Approximate values from a learned model for possibly hypothetical materials (not simulated directly).

With ML-DD-RSH-CAM, we obtain for a copper-for-hafnium substitution in perovskite calcium hafnium sulfide (remark: further charges may be stable) a transition level above valence band (+1/0) of 0.55 eV.
With ML-r²SCAN+rVV10 with HSE06 band edges, we obtain for a lanthanum-for-mercury substitution in ordered Hg₀.₇₅Zn₀.₂₅S in P4̄3m (remark: further charges may be stable) a transition level above valence band (+1/0) of 1.01 eV.
With ML-hybrid DFT (HSE06), we obtain for a calcium interstitial in Ca₂Al₃O₆F in P1̄ (remark: further charges may be stable) a transition level above valence band (+1/0) of 6.12 eV.
With ML-DD-RSH-CAM, we obtain for Te on Hg's site in HgAl2Te4 in I-4 (remark: further charges may be stable) a transition level above valence band (+1/0) of 0.60 eV.
Calculations on a phosphorus-on-gallium antisite in ordered GaSb₀.₅P₀.₅ in P4̄m2 with ML-r²SCAN+rVV10 with HSE06 band edges (remark: further charges may be stable) yield a transition level above valence band (+1/0) of 0.44 eV.
Calculations on interstitial N in Sr2O(GeN2) in R-3m with ML-hybrid DFT (HSE06) (remark: further charges may be stable) yield a transition level above valence band (+1/0) of 1.26 eV.
With ML-DD-RSH-CAM, we obtain for a zirconium-on-barium antisite in BZO in R3̄c (remark: further charges may be stable) a transition level above valence band (+1/0) of 5.31 eV.
With ML-r²SCAN+rVV10 with HSE06 band edges, we obtain for a manganese-for-aluminum substitution in ZnAlPSe in Pmn2₁ (remark: further charges may be stable) a transition level above valence band (+1/0) of 0.35 eV.
Calculations on an aluminum-for-magnesium substitution in magnesium tungsten oxide in P2/c with ML-r²SCAN with HSE06 band edges (remark: further charges may be stable) yield a transition level above valence band (+1/0) of 4.08 eV.
With ML-r²SCAN+rVV10 with HSE06 band edges, we obtain for a barium-for-cesium substitution in CsNaTe in P4/nmm (remark: further charges may be stable) a transition level above valence band (+1/0) of 2.84 eV.
Calculations on Li on Mg's site in MgSnAs2 in I-42d with ML-hybrid DFT (HSE06) (remark: further charges may be stable) yield a transition level above valence band (+1/0) of 0.05 eV.
Calculations on a vacancy on the silicon sublattice in ordered Mg₀.₅Cd₀.₅SiAs₂ in I4̄ with ML-hybrid DFT (HSE06) (remark: further charges may be stable) yield a transition level above valence band (+1/0) of 0.54 eV.
Calculations on a nitrogen interstitial in K(NH₃)₂Br in C2/c with ML-r²SCAN with HSE06 band edges (remark: further charges may be stable) yield a transition level above valence band (+1/0) of 2.04 eV.
Calculations on a zinc-on-tellurium antisite in ordered Mg₀.₁₂₅Zn₀.₈₇₅Te in F4̄3m with ML-r²SCAN+rVV10 with HSE06 band edges (remark: further charges may be stable) yield a transition level above valence band (+1/0) of 0.98 eV.
With ML-r²SCAN with HSE06 band edges, we obtain for interstitial Mg in MgGeN2 in P-4m2 (remark: further charges may be stable) a transition level above valence band (+1/0) of 3.24 eV.
With ML-hybrid DFT (HSE06), we obtain for a germanium-for-indium substitution in indium(III) phosphide in F4̄3m (remark: further charges may be stable) a transition level above valence band (+1/0) of 1.40 eV.
With ML-hybrid DFT (HSE06), we obtain for a phosphorus interstitial in Ba₂NbO(PO₄)₂F in P2₁ (remark: further charges may be stable) a transition level above valence band (+1/0) of 4.06 eV.
With ML-hybrid DFT (HSE06), we obtain for a vacancy on the thorium sublattice in Th₃GeO₈ in Pmm2 (remark: further charges may be stable) a transition level above valence band (+1/0) of 1.20 eV.
Calculations on a carbon-for-oxygen substitution in K₃BiO₃ in I4̄3m with ML-hybrid DFT (HSE06) (remark: further charges may be stable) yield a transition level above valence band (+1/0) of 2.30 eV.
Calculations on a silicon-for-nitrogen substitution in gallium(III) nitride in F4̄3m with ML-r²SCAN with HSE06 band edges (remark: further charges may be stable) yield a transition level above valence band (+1/0) of 1.38 eV.
Calculations on a vacancy on the oxygen sublattice in BaMo₄O₈(AsO₄)₂ in I4̄2m with ML-r²SCAN with HSE06 band edges (remark: further charges may be stable) yield a transition level above valence band (+1/0) of 1.27 eV.
Calculations on an indium-for-antimony substitution in CdSb₂ in I4₁22 with ML-hybrid DFT (HSE06) (remark: further charges may be stable) yield a transition level above valence band (+1/0) of 0.28 eV.
Calculations on an iron-for-calcium substitution in Ca₃MoN₄ in Pmn2₁ with ML-hybrid DFT (HSE06) (remark: further charges may be stable) yield a transition level above valence band (+1/0) of 1.73 eV.
Calculations on the hydrogen interstitial in magnesium cyanamide in P6₃/mmc with ML-hybrid DFT (HSE06) (remark: further charges may be stable) yield a transition level above valence band (+1/0) of 2.58 eV.
Calculations on a manganese-for-vanadium substitution in V₂O₃(SeO₄)₂ in C2/c with ML-hybrid DFT (HSE06) (remark: further charges may be stable) yield a transition level above valence band (+1/0) of 0.94 eV.
With ML-r²SCAN with HSE06 band edges, we obtain for a silicon-for-sulfur substitution in strontium thiocyanate in C2/c (remark: further charges may be stable) a transition level above valence band (+1/0) of 1.80 eV.
With ML-DD-RSH-CAM, we obtain for O vacancy in Hf2Cu3W4O20 in P42/m (remark: further charges may be stable) a transition level above valence band (+1/0) of 2.56 eV.
Calculations on the copper interstitial in zinc-blende calcia with ML-hybrid DFT (HSE06) (remark: further charges may be stable) yield a transition level above valence band (+1/0) of 4.33 eV.
With ML-r²SCAN with HSE06 band edges, we obtain for the lithium interstitial in BaNiO₂ in Cmcm (remark: further charges may be stable) a transition level above valence band (+1/0) of 1.90 eV.
With ML-hybrid DFT (HSE06), we obtain for O vacancy in Ag5Y2Si4O13F in P21/m (remark: further charges may be stable) a transition level above valence band (+1/0) of 1.33 eV.
Calculations on a tin-for-zinc substitution in ZnCd₂O₃ in R3̄m with ML-r²SCAN with HSE06 band edges (remark: further charges may be stable) yield a transition level above valence band (+1/0) of 1.44 eV.
Calculations on Y on S's site in AgYS2 in R-3m with ML-r²SCAN+rVV10 with HSE06 band edges (remark: further charges may be stable) yield a transition level above valence band (+1/0) of 1.84 eV.